Provenance: each value below was estimated by a machine-learned model emulating the named method, and none was calculated or measured. Some random noise has been added.

Note that the ML-predicted r2SCAN+rVV10 relaxed separation work for SnO2(100) (rutile type) coated with Ag(111), with 11.9 boron atoms per square nanometre at the boundary (remark: this method failed a lab check: a work of adhesion's change between two substrates) is 1.58 J m-2.
ML-predicted r2SCAN+rVV10 predicts the relaxed separation work for TiSi-terminated Ti5Si3(0001) (Mn5Si3 type) coated with TiN(001), with boron at a dose of 9.1e14 cm^-2 at the boundary (remark: this method has passed no lab check, and failed one on pairs that react) to be about 2.5 J m-2.
Here the interfacial dopant segregation energy for an extra scandium atom between lattice sites sitting between the Ni2Si film and the Ge(001) surface (remark: an idealized interface) is given by ML-predicted r²SCAN as -2.78 eV.
ML-predicted r²SCAN predicts the interface segregation energy for the W_i defect at the interface between NiGe and Ge(001) (remark: an idealized interface) to be about -2.8 eV.
The ML-predicted r²SCAN functional places the relaxed work of separation for the Ag(001)/CaF2(111) (fluorite type) stack with 5.6e14 chlorine atoms per square centimetre between the layers (remark: not checked against measurements) at about 0.11 J m-2.
Within ML-predicted HSE, the association energy for neutral pair from neutral constituents (energy cost of separating the pair) for a defect pair of a substitutional tantalum atom and a substitutional chlorine atom in diamond-cubic Ge comes to 2.2 eV.
Checked the ML-predicted HSE E_bind (positive means attraction) for neutral defects for the Ru_Si-Sn_Si complex in 3C-silicon carbide (F-43m) and got 0.3 eV.
Method: ML-predicted r2SCAN+rVV10; property: interfacial work of separation; structure: Ga(010) on WSi-terminated W5Si3(110) (W5Si3 type) with 1.29 ML of boron between them (remark: this method has passed no lab check, and failed one on pairs that react); value: about 2.2 J m-2.
